Estimates, from a fitted model

# ML-estimated Debye temperature [K]; ML-estimated volume modulus [GPa]; ML-estimated coefficient of thermal conductivity [W/(cm K)]; ML-estimated formation energy [eV/atom]; ML-estimated highest optical phonon frequency [wavenumbers]
intermetallic Ti2FeOs0.06Ru0.94 is 486 206 0.70 -0.51 294
Ta2Cd6Sn2N3 (tantalum cadmium tin nitride) is 215 85 0.09 -0.20 493
MoReSi is 351 268 0.12 -0.35 433
Li0.95Na0.05Cl is 404 33.3 0.027 -2.1 235
LaNi2Mo2C (lanthanum nickel molybdenum carbide) is 312 165 0.065 -0.26 550
Li6Hf1.2Zr0.8O7 (lithium hafnium zirconium oxide) is 569 99 0.028 -2.9 746
ZrN0.96O0.04 is 558 234 0.60 -2.0 521
Ta0.7W0.3Se2 (tantalum tungsten selenide) is 200 50 0.043 -0.8 280
EuAgSb2 is 198 48.0 0.09 -0.68 150
NiCeC (nickel cerium carbide) is 307 127 0.076 -0.48 694
intermetallic Pd0.7Ag0.3Er is 219 92 0.36 -0.74 143
Re0.79Mo0.21 is 350 341 0.26 0.03 185
intermetallic Al0.7Co1.3 is 482 166 0.30 -0.34 369
Y(GaSe)2 is 247 47.9 0.053 -1.2 256
YPRh is 312 138 0.076 -1.4 347
V2Pt is 376 237 0.12 -0.38 309
ScBi is 220 60 0.23 -0.9 183
Li2NiSn3Se8 (lithium nickel tin selenide) is 205 38.5 0.009 -0.62 306
intermetallic Y1.4La5.6Ir3 is 164 54 0.010 -0.61 158
CuGd2NiO5 (copper gadolinium nickel oxide) is 367 139 0.028 -2.6 664
intermetallic BaAl3 is 322 45.7 0.16 -0.27 317
PrRh4Si1.4Ge0.6 is 347 171 0.15 -0.9 388
Ba8Ti2Cu3O15 (barium titanium copper oxide) is 331 92 0.012 -2.7 676
intermetallic Au0.17Pd0.83 is 255 188 0.65 -0.04 210
La4Sb3O4 is 251 71 0.076 -2.7 442
TiMnBi is 230 70 0.044 -0.20 273
Sr2PrBiO6 is 364 119 0.017 -2.6 641
Cu2Ag5NO7 is 194 63 0.010 -0.37 985
I2O7 [C2/c] is 271 28.5 0.056 -0.15 912
intermetallic ZrInMo is 297 131 0.15 -0.28 256
Sn4P4Os is 315 83 0.026 -0.28 366
LaFe4Ge12 (lanthanum iron germanide) is 381 114 0.039 -0.21 299